Estimated by a model fitted to DFT

According to surrogate r2SCAN+rVV10, Ti-terminated titanium aluminum carbide 312 (0001) covered by niobium(110) (remark: this method has passed no lab check, and failed one on pairs that react) has a work of separation of 4.43 J/m².

At the surrogate r2SCAN+rVV10 level, a film of gold(100) on BaPd(010) shows a work of separation of 1.71 J/m².

At the surrogate r2SCAN+rVV10 level, a film of cubic lanthanum(111) on lithium niobate (11-20) (remark: this method failed a lab check: work of separation) shows a work of separation of 1.95 J/m².

According to surrogate r2SCAN+rVV10, Pm-3m NdCd(100) on Pm-3m Ni3Si(110) has a work of separation of 3.97 J/m².

At the surrogate r2SCAN+rVV10 level, a film of aluminum(111) on CoGa(111) shows a work of separation of 4.32 J/m².

At the surrogate r2SCAN+rVV10 level, a film of SrHg(111) on iridium(111) shows a work of separation of 2.71 J/m².

At the surrogate r2SCAN+rVV10 level, platinum silicide (111) covered by zirconium(0001) (remark: this method has passed no lab check, and failed one on pairs that react) shows a work of separation of 4.2 J/m².

At the surrogate r2SCAN+rVV10 level, ruthenium diboride (210) covered by thallium(0001) (remark: this method has passed no lab check, and failed one on pairs that react) shows a work of separation of 1.56 J/m².

At the surrogate r2SCAN+rVV10 level, a film of titanium monoselenide (10-10) on SrZrN2(10-14) (remark: this method failed a lab check: work of separation) shows a work of separation of 1.61 J/m².

According to surrogate r2SCAN+rVV10, a film of palladium diantimonide (100) on hexagonal lanthanum(0001) has a work of separation of 2.43 J/m².

According to surrogate r2SCAN+rVV10, a film of barium zinc oxysulfide (010) on indium arsenide (100) has a work of separation of 0.54 J/m².

According to surrogate r2SCAN+rVV10, P6/mmm ThNi2(10-11) on P63/mmc Ru(0001) has a work of separation of 4 J/m².

At the surrogate r2SCAN+rVV10 level, zirconium disilicide (001) covered by magnesium(0001) (remark: this method has passed no lab check, and failed one on pairs that react) shows a work of separation of 1.89 J/m².

According to surrogate r2SCAN+rVV10, a film of lanthanum monoselenide (100) on zirconium dichloride (0001) (remark: this method failed a lab check: work of separation) has a work of separation of 0.34 J/m².

According to surrogate r2SCAN+rVV10, a film of tungsten mononitride (10-10) on lead selenide (110) (remark: this method failed a lab check: work of separation) has a work of separation of 0.63 J/m².

At the surrogate r2SCAN+rVV10 level, Cmcm Hf3AlN(021) on Fm-3m Th(100) shows a work of separation of 2.98 J/m².